Machine-learning estimates, not calculations

Within ML-predicted HSE06, a single B atom replacing Zr in the first coordination shell of C at a site normally held by O in monoclinic ZrO2 is found to have a binding energy (positive if they attract) (Fermi level at the conduction band's bottom) of 0.35 eV.
A nearest-neighbor pair of interstitial K and Pt substituting for C in cubic diamond (C) was studied in ML-predicted HSE06, where its reaction energy gain for Pt_C(-2) + K_i(+1) → Pt_C–K_i(-1) equals 3.47 eV.
Interstitial O beside In substituting for B in c-BN was studied in estimated HSE06 (remark: shallow levels aren't counted), where its location of ε(0/-2) above the valence band edge equals 3.93 eV.
Within surrogate HSE06, the first-neighbour pair formed by an extra N atom between lattice sites and interstitial Ni in wurtzite GaN is found to have a pair binding energy at total charge +2 of -0.13 eV.
Fe on Ga's site next to Ta on Ga's site in β-Ga2O3 was studied in surrogate HSE06 (remark: shallow levels aren't counted), where its ε(+1/0) referenced to the valence band edge equals 3.69 eV.
Within ML-estimated r2SCAN, the +1 state of the interstitial Fe atom in HfSiO4 [I41/amd] (zircon-type) is found to have a migration barrier of 0.51 eV.
Within ML-HSE06, carbon in place of one oxygen atom next to interstitial silicon in low quartz (SiO2) is found to have a binding energy (positive if they attract) (C_O(0) + Si_i(+2) → C_O–Si_i(+2)) of 3.1 eV.
Within ML-r2SCAN, Ni_i in the +2 charge state in 4H-SiC is found to have a hopping barrier for long-range diffusion of 2.32 eV.
The first-neighbour pair formed by the Sn-on-In substitution and C at an interstitial site in bixbyite In2O3 was studied in surrogate HSE06, where its charge-conserving binding energy for Sn_In(+1) + C_i(+4) → Sn_In–C_i(+5) equals -1.54 eV.
Within ML-HSE06, substitutional germanium on the lanthanum sublattice next to interstitial beryllium in hexagonal La2O3 [P-3m1] is found to have a binding energy of the complex formed via Ge_La(-1) + Be_i(+2) → Ge_La–Be_i(+1) of 1.11 eV.
Within estimated HSE06, As on the Hf sublattice in the first coordination shell of a single In atom replacing Hf in polar orthorhombic HfO2 is found to have a binding energy (positive if they attract) (Fermi level at the host's own trapped hole's level) of 0.29 eV.
Within ML-r2SCAN, interstitial Ar with charge 0 in wurtzite AlN is found to have a migration barrier of 1.08 eV.
Within estimated HSE06, an extra, interstitial C atom beside Li at a Si site in beta-Si3N4 [P63/m] (remark: shallow levels aren't counted) is found to have a transition level for +2/+1 relative to the VBM of 0.4 eV.
Within estimated HSE06, the Li_Al-F_i complex in α-Al2O3 (remark: shallow levels aren't counted) is found to have a thermodynamic +1/0 level above the valence band of 0.72 eV.
Magnesium in place of one zinc atom next to scandium on the zinc site in zinc-blende ZnSe was studied in ML-estimated HSE06, where its neutral-state association energy equals 0.06 eV.
Within ML-estimated r2SCAN, C_As with a neighbouring V_As, q = +2 in zinc-blende GaAs is found to have a diffusion barrier of 2.35 eV.
Within estimated r2SCAN, Mg in interstitial configuration in charge state 0 in HfZrO4 (ordered ferroelectric) is found to have a kinetic barrier to long-range diffusion of 1.62 eV.
Diffusing As interstitials in charge state -1 in wurtzite BeO was studied in ML-estimated r2SCAN, where its long-range migration barrier equals 1.34 eV.
Within ML-estimated HSE06, a nearest-neighbor pair of Mg substituting for Mo and substitutional Br on the S sublattice in 2H-MoS2 [P63/mmc] (remark: shallow levels aren't counted) is found to have a ε(0/-1) referenced to the valence band edge of 0.21 eV.
Within surrogate HSE06, the Cu_Mg-Hf_Mg pair in rock-salt MgO (remark: shallow levels aren't counted) is found to have a (+2/+1) level measured from the valence band maximum of 2.71 eV.
Within surrogate HSE06, La at a site normally held by Ti and Sn on the Ti sublattice side by side in rutile (TiO2) is found to have a binding energy (positive if they attract) (between neutral defects) of -0.05 eV.
Within estimated r2SCAN, I_Zr + V_Zr complex in ZrN [Fm-3m] (rock-salt) is found to have a kinetic barrier to long-range diffusion of 3.59 eV.
Within surrogate HSE06, Cu substituting for Sn directly beside the Sn vacancy in rutile SnO2 [P42/mnm] is found to have a pair binding energy (Cu_Sn(-1) + v_Sn(0) → Cu_Sn–v_Sn(-1)) of 1.83 eV.
Vacancy-mediated fluorine diffusion in Ge [Fd-3m] (diamond-cubic, on Ge's site, paired with a vacancy of Ge, charge -1) was studied in ML-estimated r2SCAN, where its migration barrier equals 1.27 eV.
Within estimated r2SCAN, P migration by the interstitial mechanism in AlAs [F-43m] (zinc-blende, charge +1) is found to have an energy barrier for diffusion (excluding formation) of 0.72 eV.
Be on Cd's site next to interstitial H in zinc-blende CdTe was studied in ML-HSE06 (remark: shallow levels aren't counted), where its ε(+1/-1) above the valence band maximum equals 1.33 eV.
The first-neighbour pair formed by the N_O substitutional defect and P occupying one O site in wurtzite ZnO was studied in estimated HSE06, where its binding energy associated with N_O(-1) + P_O(-1) → N_O–P_O(-2) equals -0.42 eV.
The Li_Ga-Zn_In pair in In0.5Ga0.5As, with In and Ga in alternate (001) planes (the real alloy is mostly random) was studied in ML-estimated HSE06, where its neutral-state association energy equals 0.24 eV.
Mg migration by the interstitial mechanism in Si [Fd-3m] (diamond-cubic, charge 0) was studied in ML-r2SCAN, where its kinetic barrier to long-range diffusion equals 1.2 eV.
The Mn interstitial with charge +1 in InGaZnO4 (ordered crystalline) was studied in estimated r2SCAN, where its migration energy equals 0.46 eV.
One Y atom in place of a host Cu atom adjacent to C on the O sublattice in Cu2O [Pn-3m] was studied in surrogate HSE06, where its binding energy in the neutral charge state equals 2.59 eV.
Na on Ge's site next to interstitial Fe in zinc-blende SiGe [F-43m] (an ordered alloy) was studied in ML-estimated HSE06 (remark: shallow levels aren't counted), where its position of the +1/0 level above the VBM equals 0.15 eV.